formula & space group & functional & remark & result \\
\hline
4H-SiC channel with a Si$_{0.6}$Ge$_{0.4}$O$_{2}$ dielectric & - & ML-r²SCAN with hybrid band edges & a learned potential made the glass; this method failed a lab check & CBO (Si$_{0.6}$Ge$_{0.4}$O$_{2}$ minus 4H-SiC) 1.66 eV \\
S$_{9}$H$_{20}$Cl$_{2}$O$_{4}$Ti & No. 2 & ML-HSE & - & estimated bandgap energy 2.74 eV \\